Estimated by a model fitted to DFT

When Ni on Si moving with a neighbouring V_Si in charge state -2 in 4H-SiC is calculated with ML-r2SCAN, the energy barrier for diffusion (excluding formation) is 3.47 eV.
We ran ML-predicted HSE06 on substitutional Mg on the Hf site adjacent to interstitial H in hafnon, HfSiO4 and found that its neutral-state association energy is 6.2 eV.